Surrogate-model predictions

Compound  Theory  Remark  Work of separation [J/m²]
P6/mmm YCu5(10-10) on Pbam Ru5Si3(100)  surrogate r²SCAN+rVV10  -  4.16
orthorhombic ZrSi (010)/tetragonal Ba<sub>2</sub>OTe (001) interface  surrogate r²SCAN+rVV10  this method failed a lab check: work of separation  0.47
CrSi2-type TaGe<sub>2</sub> (0001)/tetragonal Mo<sub>5</sub>Ge<sub>3</sub> (110) interface  surrogate r²SCAN+rVV10  -  3.64
Fe2P-type Pd<sub>2</sub>Si (11-21)/CuAu-I-type MnPt (101) interface  surrogate r²SCAN+rVV10  -  3.07
Bi (0001)/Si-terminated CoSi (111) interface  surrogate r²SCAN+rVV10  this method has passed no lab check, and failed one on pairs that react  1.44
I4/mmm Y2BiO2(101) on F-43m GaP(111)B  surrogate r²SCAN+rVV10  this method failed a lab check: work of separation  1.63
L12 ThRh<sub>3</sub> (100)/L21 Co<sub>2</sub>MnGe (110) interface  surrogate r²SCAN+rVV10  -  4.42
hexagonal close-packed Os (0001)/rhombohedral ZnGeO<sub>3</sub> (0001) interface  surrogate r²SCAN+rVV10  this method failed a lab check: work of separation  1.23
P-3m1 CaMg2As2(0001) on Fm-3m Mg2Si(111)  surrogate r²SCAN+rVV10  -  1.59
hexagonal Nb<sub>2</sub>AlC (0001)/cubic MgAu (111) interface  surrogate r²SCAN+rVV10  -  3.21
cubic TiRu (110)/tetragonal NbPd<sub>3</sub> (112) interface  surrogate r²SCAN+rVV10  -  4.57
tetragonal TaAs (103)/CuAu-I-type MnPt (110) interface  surrogate r²SCAN+rVV10  -  2.74
P4/nmm CaHCl(001) on Fm-3m K2Pt(111)  surrogate r²SCAN+rVV10  -  0.2
antifluorite Rh<sub>2</sub>P (110)/cubic NaF (100) interface  surrogate r²SCAN+rVV10  this method failed a lab check: work of separation  0.32
cubic SrMg (110)/cubic LaB<sub>6</sub> (111) interface  surrogate r²SCAN+rVV10  -  1.36
V (110)/B-terminated AlB<sub>2</sub> (0001) interface  surrogate r²SCAN+rVV10  this method has passed no lab check, and failed one on pairs that react  5.61